Formula  Symmetry  System  Functional  Surface energy [J/m²]
Ca2Nb6Co6Pd9  I4/mmm  (112) surface  ML-DFT-r2SCAN  1.81
PrIr3Al2  P6/mmm  (10-11) surface  ML-DFT-r2SCAN  1.92